| Formula | Method | Remark | Predicted Eg (Tauc) [eV] |
|---|---|---|---|
| amorphous Si94Zr6 oxynitride with 34% N | ML-r2SCAN with HSE06's shift | a learned potential made the glass; this method failed a lab check | 4.3 |
| amorphous Si47B38Mg15 oxide | ML-r2SCAN with HSE06's shift | a learned potential made the glass; this method failed a lab check | 7.2 |
| amorphous Mo71Si29 oxide | ML-r2SCAN with HSE06's shift | a learned potential made the glass; this method failed a lab check | 4.1 |
| Hf22Si49Te29 glass (at.%) | ML-r2SCAN with HSE06's shift | a learned potential made the glass; this method failed a lab check | 1.4 |
| Ga9Te29Se62 glass (at.%) | ML-r2SCAN with HSE06's shift | a learned potential made the glass; this method failed a lab check | 0.9 |
| Ga16Sb13P37S34 glass (at.%) | ML-r2SCAN with HSE06's shift | a learned potential made the glass; this method failed a lab check | 1.1 |
| Si0.64Ca0.23Zr0.13O1.1N0.45 glass | ML-r2SCAN with HSE06's shift | a learned potential made the glass; this method failed a lab check | 4.3 |
| SiO2–TiO2–GeO2 glass (53 mol% SiO2, 31 mol% TiO2, 16 mol% GeO2) | ML-r2SCAN with HSE06's shift | a learned potential made the glass; this method failed a lab check | 4.8 |
| SnO2–ZnO–B2O3 glass (71.9 mol% SnO2, 24 mol% ZnO, 4.2 mol% B2O3) | ML-r2SCAN with HSE06's shift | a learned potential made the glass; this method failed a lab check | 2.3 |
| ZrO2–WO3–Ta2O5 glass (51.9 mol% ZrO2, 40 mol% WO3, 8.1 mol% Ta2O5) | ML-r2SCAN with HSE06's shift | a learned potential made the glass; this method failed a lab check | 4.2 |
| amorphous Ba73B14H13 oxide | ML-r2SCAN with HSE06's shift | a learned potential made the glass; this method failed a lab check | 4.0 |
| amorphous Si83Mg12B5 oxynitride with 42% N | ML-r2SCAN with HSE06's shift | a learned potential made the glass; this method failed a lab check | 5.3 |
| Al0.84Zr0.16O0.91N0.45 glass | ML-r2SCAN with HSE06's shift | a learned potential made the glass; this method failed a lab check | 4.1 |
| HfO2–ZrO2–Ta2O5 glass (55.6 mol% HfO2, 33.3 mol% ZrO2, 11.1 mol% Ta2O5) | ML-r2SCAN with HSE06's shift | a learned potential made the glass; this method failed a lab check | 4.9 |
| Y2O3–HfO2 glass (90.5 mol% Y2O3, 9.5 mol% HfO2) | ML-r2SCAN with HSE06's shift | a learned potential made the glass; this method failed a lab check | 5.2 |
| Si0.77Ba0.14Al0.09O1.28N0.36 glass | ML-r2SCAN with HSE06's shift | a learned potential made the glass; this method failed a lab check | 5.5 |
| amorphous Ta53As34Nb13 oxynitride with 18% N | ML-r2SCAN with HSE06's shift | a learned potential made the glass; this method failed a lab check | 3.6 |
| Ge7Si17Sb26S50 glass (at.%) | ML-r2SCAN with HSE06's shift | a learned potential made the glass; this method failed a lab check | 1.3 |
| amorphous Co90Nb10 oxide | ML-r2SCAN with HSE06's shift | a learned potential made the glass; this method failed a lab check | 3.7 |
| amorphous Bi42La40Ba14Co4 oxide | ML-r2SCAN with HSE06's shift | a learned potential made the glass; this method failed a lab check | 3.3 |
| amorphous Ta50Al50 oxynitride with 80% N | ML-r2SCAN with HSE06's shift | a learned potential made the glass; this method failed a lab check | 3.2 |
| SnO2–La2O3 glass (87 mol% SnO2, 13 mol% La2O3) | ML-r2SCAN with HSE06's shift | a learned potential made the glass; this method failed a lab check | 2.9 |
| amorphous Nb87Ba13 oxide | ML-r2SCAN with HSE06's shift | a learned potential made the glass; this method failed a lab check | 4.2 |
| ZrO2–SiO2–HfO2 glass (44 mol% ZrO2, 28 mol% SiO2, 28 mol% HfO2) | ML-r2SCAN with HSE06's shift | a learned potential made the glass; this method failed a lab check | 5.4 |